Estimates, from a fitted model

For each compound: ML-estimated band gap [electron volts]; ML-estimated shear modulus [GPa]; ML-estimated bulk modulus [gigapascals]; ML-estimated θ_D [K]; ML-estimated coefficient of linear thermal expansion [10⁻⁶/K]
Sn$_{0.89}$Co$_{0.11}$O$_2$ 3.5 90 211 530 5.2
K$_9$GeBi$_{10}$Nb$_2$ 0.41 9 18.2 130 28.0
Cu$_2$ZnSn$_{0.63}$Ge$_{0.37}$S$_4$ 1.7 31 75 320 9.6
WPdLi$_2$S$_6$ 1.6 13 26.6 220 19.2
K$_2$Te$_{0.75}$Se$_{0.25}$I$_6$ (P2$_1$/c) 1.4 6.0 13.6 110 39.3
ZnBe$_2$P$_2$ 1.6 61 90 550 10.2
InAgGeS4 2.6 17 36.7 220 8.0
Ca3GaP3 1.4 34 56 380 13.2
Li$_2$SiTeO$_6$ 5.1 66 100 590 13.4
Cs2SnBr0.62Cl5.38 4.2 5.8 10.8 130 39.7
Y$_2$Se$_3$ 2.2 26 55 250 10.0
LaAl$_3$O$_6$ 6.5 80 149 610 7.8
MgCr$_{1.85}$Fe$_{0.15}$O$_4$ (Fd$\bar{3}$m) 2.8 75 189 630 5.5
K$_{0.92}$Li$_{0.08}$Ca$_2$Nb$_3$O$_{10}$ 3.5 55 99 460 10.3
BiLiRb$_2$Cl$_6$ 3.3 10 20.0 180 33.7
InSnSbSe 0.27 16 37.3 170 12.8